# Surrogate-model predictions (not calculations)

crystal, symmetry, case, functional, remark, E(+/0) - E_VBM [eV]
La₃AgSiS₇, P6₃, Yb-on-La substitution (Yb(La)), ML-DFT-HSE06, further charges may be stable, 0.0